compound  theory  remark  Young's modulus [GPa]
melt-quenched amorphous (TiO2)0.68(TeO2)0.17(HfO2)0.15  ML-r2SCAN+rVV10  a learned potential made the glass  104
melt-quenched amorphous In14Si27Te40Se19 (at.%)  ML-r2SCAN+rVV10  a learned potential made the glass  21
amorphous Lu71N24P5 oxide  ML-r2SCAN+rVV10  a learned potential made the glass  107
melt-quenched amorphous (Ga2O3)0.278(GeO2)0.389(WO3)0.222(Na2O)0.111  ML-r2SCAN+rVV10  a learned potential made the glass  56
melt-quenched amorphous Si21Sb20Se59 (at.%)  ML-r2SCAN+rVV10  a learned potential made the glass  15
amorphous Ca56Hf36La8 oxynitride with 50% N  ML-r2SCAN+rVV10  a learned potential made the glass  87
amorphous Zn70Ni21Sn9 oxide  ML-r2SCAN+rVV10  a learned potential made the glass  98
amorphous As25Ge15Te60  ML-r2SCAN+rVV10  a learned potential made the glass  20
melt-quenched amorphous Ta3B50P47 (at.%)  ML-r²SCAN  a learned potential made the glass; the modulus is about 15% above a fully relaxed glass's  131
a-W77Pt15Si8 (at.%)  ML-r²SCAN  a learned potential made the glass; the modulus is about 15% above a fully relaxed glass's  213
a-Mo69Zr31 (at.%)  ML-r²SCAN  a learned potential made the glass; the modulus is about 15% above a fully relaxed glass's  112
amorphous In50Zn30As10Hf10 oxide  ML-r2SCAN+rVV10  a learned potential made the glass  104
melt-quenched amorphous (SiO2)0.554(TiO2)0.316(Na2O)0.13  ML-r2SCAN+rVV10  a learned potential made the glass  62
amorphous Co80P11Na9  ML-r²SCAN  a learned potential made the glass; the modulus is about 15% above a fully relaxed glass's  117
melt-quenched amorphous (SnO2)0.765(In2O3)0.179(Ta2O5)0.056  ML-r2SCAN+rVV10  a learned potential made the glass  120
a-Hf83Al6P11 (at.%)  ML-r2SCAN+rVV10  a learned potential made the glass  113
amorphous Zr73Ga24In3 oxide  ML-r2SCAN+rVV10  a learned potential made the glass  134
amorphous Si48La22Nb17Ti13 oxide  ML-r2SCAN+rVV10  a learned potential made the glass  73
a-W62Y24Zn14 (at.%)  ML-r²SCAN  a learned potential made the glass; the modulus is about 15% above a fully relaxed glass's  105
amorphous In64Ga24Ge12 oxide  ML-r2SCAN+rVV10  a learned potential made the glass  106
amorphous W54Hf46 oxynitride with 14% N  ML-r2SCAN+rVV10  a learned potential made the glass  84
melt-quenched amorphous Ge55Sb16Se29 (at.%)  ML-r2SCAN+rVV10  a learned potential made the glass  44
amorphous In79Ga14B7 oxide  ML-r2SCAN+rVV10  a learned potential made the glass  106
amorphous Si90B10 oxynitride with 42% N  ML-r2SCAN+rVV10  a learned potential made the glass  132